Values estimated by a neural network.

When Ru with Sb in solid solution (600 K) is calculated with ML-DFT-r2SCAN, the free energy of segregation to grain boundaries is -0.78 eV.
When Au in Ir at 650 K is calculated with ML-DFT-r2SCAN, the free energy of segregation to grain boundaries is -0.70 eV.